1. CaZrO3/Sr0.5Ca0.5ZrO3 on LSAT(001): an ML model of a dielectric-dependent hybrid + SOC (remark: this method failed a lab check) hole barrier from the first layer into the second 0.1 eV
2. interface of LaScO3 with LaSc0.5In0.5O3 grown on KTa0.5Sb0.5O3(001): an ML model of a dielectric-dependent hybrid + SOC (remark: this method failed a lab check) hole barrier from the first layer into the second 0.0 eV
3. AgCuP2S6 (space group P1): ML-r²SCAN bulk modulus 32 GPa
4. (H3O)2SnF6 (space group C2/c): ML-r2SCAN and r2SCAN+rVV10 electronic permittivity 2.1